Formula, Symmetry, Theory, Intraband plasma frequency [eV]
Cl₆Cs₂LiNi, P-3m1, ML-r2SCAN+U+rVV10, 0.91
VWGaP, Pmn21, ML-r2SCAN, 3.21
Ca2Gd6As10Pd3Rh2, P-1, ML-r2SCAN, 2.21
Ca6Cr5Ga, Immm, ML-r2SCAN, 2.27
Mg₅P₄Pd₄, P-6, ML-r2SCAN, 2.92
Y2CuAu3Al4, P-4m2, ML-r2SCAN, 5.48
LaMoSO, P4/nmm, ML-r2SCAN, 3.02
Nb₄SiTe₄, Pbam, ML-r2SCAN, 1.19
Sc2Pt3AlGa4, Pmmm, ML-r2SCAN, 4.49
La₅Te₄Zn, I4/m, ML-r2SCAN+rVV10, 2.06
K₂LiO₂₄Pt₉, P-1, ML-r2SCAN, 0.74
Ag₇CaLa₃₁Sn₁₄Zn₂₁, P4mm, ML-r2SCAN, 1.73